Calculated results with some random noise added

Within approximate HSE06, Be_Ga + V_Ga complex with charge -4 in GaN in P63mc (wurtzite) (remark: The guest and the vacancy have formal charges of one sign, so they may repel, and be kept together only by the definition) is found to have a migration enthalpy (within the (0 0 1) plane) of 2.01 eV.

Within approximate r2SCAN, Ca_i in charge state +2 in α-Al2O3 is found to have a rate-limiting migration barrier (in all three dimensions) of 3.24 eV.

Interstitially diffusing P, q = -1 in hexagonal La2O3 was studied in approximate r2SCAN, where its migration barrier (within the (0 0 1) plane) equals 1.02 eV.

Vacancy-mediated N_P (V_P partner), q = -1 in zinc-blende InP was studied in approximate HSE06, where its rate-limiting migration barrier (in all three dimensions) equals 2.39 eV.